Estimated by a model fitted to DFT

NbN (100) (Fm-3m) grown on Ta2Se3 (10-1) (P21/m) / ML-estimated r²SCAN+rVV10 / work of separation: 1.12 J/m^2
Pa (110) (I4/mmm) grown on Zr2Se (010) (Pnnm) / ML-estimated r²SCAN+rVV10 / work of separation: 2.82 J/m^2
Sn (100) on Si-terminated CoSi (111) / ML-estimated r²SCAN+rVV10 (remark: this method has passed no lab check, and failed one on pairs that react) / work of separation: 2.16 J/m^2
P-3m1 Nd2O2Se(01-11) on R-3m Sr2NI(10-11) / ML-estimated r²SCAN+rVV10 / work of separation: 0.72 J/m^2
Li (110) (Im-3m) grown on Ba3MgNb2O9 (01-11) (P-3m1) / ML-estimated r²SCAN+rVV10 (remark: this method failed a lab check: work of separation) / work of separation: 1.55 J/m^2
Zr3Al3C5 (0001) (P63/mmc) grown on NbB (111) (Cmcm) / ML-estimated r²SCAN+rVV10 / work of separation: 3.38 J/m^2
Fm-3m Ir2P(100) on Fd-3m Si(110) / ML-estimated r²SCAN+rVV10 (remark: this method failed a lab check: work of separation) / work of separation: 5.79 J/m^2
Pm-3m YPd3(110) on Pnma CoB(110) / ML-estimated r²SCAN+rVV10 / work of separation: 4.16 J/m^2
Y (0001) on Si-terminated Mo5Si3 (110) / ML-estimated r²SCAN+rVV10 (remark: this method has passed no lab check, and failed one on pairs that react) / work of separation: 3.12 J/m^2
SrMg (100) (Pm-3m) grown on RbN3 (001) (I4/mcm) / ML-estimated r²SCAN+rVV10 (remark: this method failed a lab check: work of separation) / work of separation: 0.67 J/m^2
LiGa (111) (Fd-3m) grown on PrHg (110) (Pm-3m) / ML-estimated r²SCAN+rVV10 / work of separation: 1.31 J/m^2
Pt3Sn (111) on V2O5 (001) / ML-estimated r²SCAN+rVV10 (remark: this method failed a lab check: a work of adhesion's change between two substrates) / work of separation: 0.84 J/m^2
Hf(0001) on TiAl-ended Ti3AlN(111) (antiperovskite structure) / ML-estimated r²SCAN+rVV10 (remark: this method has passed no lab check, and failed one on pairs that react) / work of separation: 3.95 J/m^2
Pd3S (001) (Cmcm) grown on NbB2 (10-11) (P6/mmm) / ML-estimated r²SCAN+rVV10 / work of separation: 2.96 J/m^2
MgAg (100) (Pm-3m) grown on Ti6O (10-10) (P-31c) / ML-estimated r²SCAN+rVV10 / work of separation: 2.86 J/m^2
YPd3 (111) (Pm-3m) grown on Nb5Si3 (101) (I4/mcm) / ML-estimated r²SCAN+rVV10 / work of separation: 3.36 J/m^2